Surrogate-model predictions for known or invented materials

ML-r2SCAN+rVV10 run on tetragonal Pt₉Te₇ [P4/mmm, tetragonal] finished: bulk modulus = 91 GPa